Learned estimates of DFT results (not calculations)

ML-r²SCAN run on Dy₁₀Mn₃Nb₂In₁₆Ga₂₄ (P4/mmm) finished: plasma frequency ω_p = 3.02 eV
ML-r²SCAN run on Hf₂Pt₃ intermetallic (Cmcm) finished: plasma frequency ω_p = 3.97 eV
ML-r²SCAN run on Ta₇W₅ intermetallic (P4/mmm) finished: plasma frequency ω_p = 6.94 eV
ML-r²SCAN run on Ba2NiCaCu (P4/mmm) finished: plasma frequency ω_p = 2.98 eV
ML-r²SCAN+rVV10 run on Ba₆OC₂ (C2/m) finished: plasma frequency ω_p = 1.74 eV
ML-r²SCAN run on HfCu4Ga (F-43m) finished: plasma frequency ω_p = 4.07 eV
ML-r²SCAN run on Y₄PdCu₂Zn intermetallic (R3̄m) finished: plasma frequency ω_p = 4.42 eV
ML-r²SCAN run on La₁₈Zn₄In₈NiRh (P4/mmm) finished: plasma frequency ω_p = 2.12 eV
ML-r²SCAN run on Ca₁₈Cu₁₅AgSn₂ intermetallic (Pm) finished: plasma frequency ω_p = 2.47 eV
ML-r²SCAN run on Sc₄Ni₂PtGa intermetallic (R3̄m) finished: plasma frequency ω_p = 4.26 eV
ML-r²SCAN run on MgNi4As2 (P42/mnm) finished: plasma frequency ω_p = 3.47 eV
ML-r²SCAN run on Al₈Zn₃Li intermetallic (P4/mmm) finished: plasma frequency ω_p = 8.61 eV
ML-r²SCAN run on Ta₅Mo₄Rh intermetallic (P4/mmm) finished: plasma frequency ω_p = 4.88 eV
ML-r²SCAN, from the Fermi surface run on lanthanum scandium selenide (La₅ScSe₄) (I4/mmm) finished: mean plasma energy ħω_p = 3.31 eV
ML-r²SCAN run on Sr3YPd8 (R3m) finished: plasma frequency ω_p = 3.23 eV
ML-r²SCAN run on strontium gold phosphide (SrAu₂P) (R3̄m) finished: plasma frequency ω_p = 4.59 eV